ML estimates for known or invented materials (not simulated directly)

[ML-DFT (r2SCAN)] Nd4Ga2O9 in P2_1/c, (10-1) facet (remark: 4f levels left out): ionization potential = 5.3 eV